Estimates, from a fitted model

Table. ML-estimated thermal conductivity [W/(m K)].
Y5Si1.8Sb1.2: 1.47
PTeSi3H9OF4: 1.23
Ca3.66Er0.34Bi3: 0.83
SrClPbSbS3: 0.62
Al2Rh: 43.8
MgAl4S7: 2.30
BaNaF3: 2.69
Er6MnSe2 [No. 189]: 1.37